Machine-learning estimates, not calculations

Calculations on P2/c Lu2WO6(101) on Pnma BaCeO3(001) with ML-estimated r2SCAN+rVV10 yield a work of separation of 2.12 J/m².